Surrogate-model predictions

Q: What does ML-predicted HSE give for a nearest-neighbor Y_Al–Mn_i pair in wurtzite aluminum nitride (P63mc, No. 186)?
A: The binding energy Eb ((Y_Al–Mn_i)^{••} from Y_Al^{×} + Mn_i^{••}, energy released on pairing) is 0.32 eV.

Q: What does ML-predicted HSE give for a nearest-neighbor Re_Zr–Si_Zr pair in monoclinic zirconia?
A: The binding energy Eb ((Re_Zr–Si_Zr)′′ from Re_Zr′ + Si_Zr′, energy released on pairing) is 0.17 eV.

Task: estimate the ML-estimated HSE result for As on Si's site next to Ga on C's site in 4H-SiC (P63mc).
Answer: binding energy Eb ((As_Si–Ga_C)^{•} from As_Si^{•} + Ga_C^{×}, energy released on pairing) 0.62 eV

Task: estimate the ML-predicted HSE result for a nearest-neighbor Sr_Ga–Zn_Ga pair in zinc-blende gallium arsenide.
Answer: binding energy Eb (Fermi level in the middle of the gap, energy released on pairing) -0.23 eV

Q: What does estimated r²SCAN give for diffusion of interstitial Mn in monoclinic hafnium oxide (P21/c, No. 14) (singly positive)?
A: The migration barrier is 2.91 eV.

Task: estimate the ML-estimated HSE result for Sc migration by the interstitial mechanism in Si3N4 (P63/m) (β-phase, charge +3).
Answer: migration barrier 0.38 eV

Task: estimate the surrogate HSE result for a nearest-neighbor F_As–Na_i pair in cubic boron arsenide (F-43m, No. 216).
Answer: binding energy Eb ((F_As–Na_i)′ from F_As′′ + Na_i^{•}, energy released on pairing) 2.13 eV

Q: What does ML-estimated HSE give for Si on O's site next to Ta on Al's site in alpha-Al2O3 (R-3c)?
A: The binding energy Eb ((Si_O–Ta_Al)^{•} from Si_O′ + Ta_Al^{••}, energy released on pairing) is 2.47 eV.

Task: estimate the surrogate r²SCAN result for diffusion of interstitial As in fluorite-type calcium fluoride (Fm-3m, No. 225) (singly positive).
Answer: migration barrier 1.1 eV

Q: What does estimated r²SCAN give for diffusion of interstitial N in bixbyite scandium oxide (Ia-3, No. 206) (singly negative)?
A: The migration barrier is 1.55 eV.

Q: What does surrogate HSE give for a nearest-neighbor Nb_Ga–S_As pair in CuAu-I ordered As2GaIn (an ordered alloy)?
A: The binding energy Eb (Fermi level at the conduction band minimum, energy released on pairing) is 0.32 eV.

Task: estimate the surrogate HSE result for a nearest-neighbor Va_O–Hf_i pair in HZO (Pc, No. 7) (an ordered alloy).
Answer: binding energy Eb (neutral defects, energy released on pairing) 1.69 eV

Q: What does surrogate HSE give for a nearest-neighbor Mg_Ga–Sr_Ga pair in α-gallium nitride?
A: The binding energy Eb ((Mg_Ga–Sr_Ga)′ from Mg_Ga′ + Sr_Ga^{×}, energy released on pairing) is 0.29 eV.

Task: estimate the estimated HSE result for O on Ga's site next to interstitial Ga in β-Ga2O3 (C2/m).
Answer: binding energy Eb ((O_Ga–Ga_i)^{••} from O_Ga′ + Ga_i^{•••}, energy released on pairing) 4.18 eV

Task: estimate the ML-estimated HSE result for a nearest-neighbor Fe_i–O_i pair in bromellite (beryllium oxide).
Answer: binding energy Eb (Fermi level at the conduction band minimum, energy released on pairing) -0.36 eV

Q: What does ML-predicted HSE give for a vacancy of O next to interstitial Fe in α-quartz SiO2 (P3221)?
A: The binding energy Eb ((Va_O–Fe_i)′ from Va_O^{×} + Fe_i′, energy released on pairing) is 1.2 eV.

Task: estimate the estimated HSE result for a nearest-neighbor C_Ge–Cu_Ge pair in diamond-cubic germanium (Fd-3m, No. 227).
Answer: binding energy Eb ((C_Ge–Cu_Ge)′ from C_Ge^{×} + Cu_Ge′, energy released on pairing) 0.36 eV

Q: What does ML-r²SCAN give for diffusion of interstitial Sn in zinc-blende ZnTe (F-43m, No. 216) (doubly positive)?
A: The migration barrier is 1.09 eV.

Task: estimate the surrogate HSE result for Zr on Al's site next to interstitial F in zinc-blende AlAs (F-43m) (remark: shallow levels aren't counted).
Answer: (2+/0) charge transition level above the VBM 0.16 eV

Q: What does ML-predicted HSE give for a complex of a C-for-B substitution and vanadium at an interstitial site in hexagonal boron nitride?
A: The binding energy Eb ((C_B–vanadium_i)^{•••} from C_B^{•} + vanadium_i^{••}, energy released on pairing) is -1.72 eV.

Q: What does surrogate HSE give for a nearest-neighbor Va_C–Li_i pair in cubic diamond (carbon) (remark: shallow levels aren't counted)?
A: The (1+/0) charge transition level above the VBM is 0.79 eV.

Q: What does ML-estimated HSE give for W on La's site next to interstitial Fe in hexagonal La2O3 (P-3m1)?
A: The binding energy Eb (neutral defects, energy released on pairing) is 1.08 eV.

Task: estimate the surrogate HSE result for Br migration by the interstitial mechanism in SnO2 (P42/mnm) (rutile, charge +1).
Answer: migration barrier 0.58 eV

Q: What does surrogate r²SCAN give for diffusion of interstitial Pd in zinc-blende ZnS (F-43m, No. 216) (doubly positive)?
A: The migration barrier is 0.77 eV.

Q: What does surrogate HSE give for a nearest-neighbor Hf_Si–Zn_Si pair in zirconium silicate (I41/amd, No. 141)?
A: The binding energy Eb ((Hf_Si–Zn_Si)^{••} from Hf_Si^{•} + Zn_Si^{•}, energy released on pairing) is 0.22 eV.

Q: What does ML-estimated HSE give for a nearest-neighbor Ge_Y–Te_O pair in cubic yttrium oxide (Ia-3, No. 206) (remark: shallow levels aren't counted)?
A: The (3+/1+) charge transition level above the VBM is 1.43 eV.

Q: What does ML-estimated HSE give for a nearest-neighbor Al_Ge–Si_Ge pair in quartz-type germanium dioxide (remark: shallow levels aren't counted)?
A: The (1+/0) charge transition level above the VBM is 0.58 eV.

Task: estimate the ML-predicted r²SCAN result for O migration by the vacancy mechanism in CdTe (F-43m) (zinc-blende, on Te's site, paired with a vacancy of Te, charge 0).
Answer: migration barrier 1.67 eV

Q: What does ML-HSE give for a nearest-neighbor Ge_Ti–Li_Ti pair in rutile titanium dioxide (P42/mnm, No. 136) (remark: shallow levels aren't counted)?
A: The (1−/3−) charge transition level below the CBM is 2.5 eV.

Task: estimate the ML-estimated HSE result for a nearest-neighbor N_Se–W_Zn pair in zinc-blende ZnSe (F-43m, No. 216) (remark: shallow levels aren't counted).
Answer: (0/1−) charge transition level above the VBM 2.1 eV

Task: estimate the surrogate HSE result for a nearest-neighbor Au_Ge–H_i pair in zinc-blende GeSi (F-43m, No. 216) (an ordered alloy) (remark: shallow levels aren't counted).
Answer: (1−/2−) charge transition level above the VBM 0.84 eV

Q: What does ML-estimated HSE give for a nearest-neighbor Pt_Si–Cr_i pair in diamond cubic silicon (Fd-3m, No. 227) (remark: shallow levels aren't counted)?
A: The (1+/0) charge transition level above the VBM is 0.36 eV.